Surrogate-model predictions

formula & system & theory & binding energy (positive if they attract) (Lu_Hf(+1) + Sn_Hf(0) → Lu_Hf–Sn_Hf(+1)) [eV] \\
\hline
monoclinic HfO2 & single Sn atom replacing Hf with Lu on the Hf sublattice as its nearest neighbour & estimated HSE06 & 0.16 \\